CdMnTeO<sub>6</sub> (space group No. 149) by ML-r²SCAN+U => E-modulus 158 GPa
SrGa<sub>2</sub>Se<sub>4</sub> (space group No. 9) by ML-r2SCAN => E-modulus 43.2 GPa
VRu<sub>2</sub>Ir<sub>6</sub> (space group No. 12) by ML-r2SCAN => E-modulus 541 GPa
Sr<sub>2</sub>MgCu<sub>3</sub>Ge<sub>4</sub> (space group No. 115) by ML-r2SCAN => E-modulus 99 GPa
Ca5TmGe3 (calcium thulium germanide) (space group Imm2) by ML-PBEsol => E-modulus 66 GPa
Tl3YF6 (space group P21/c) by ML-r2SCAN => E-modulus 23.6 GPa
Nb<sub>4</sub>InGeC<sub>2</sub> (space group No. 187) by ML-r2SCAN => E-modulus 245 GPa
SiSb<sub>5</sub> (space group No. 9) by ML-r²SCAN+rVV10 => E-modulus 38.7 GPa
Cu<sub>2</sub>HgGeTe<sub>4</sub> (space group No. 44) by ML-r²SCAN+rVV10 => E-modulus 58 GPa
Sc<sub>6</sub>AgTe<sub>2</sub> (space group No. 189) by ML-r2SCAN => E-modulus 98 GPa
Os4As3 (space group I4/mmm) by ML-r2SCAN => E-modulus 167 GPa
Bi<sub>2</sub>BeAlCo<sub>6</sub> (space group No. 146) by ML-r2SCAN => E-modulus 88 GPa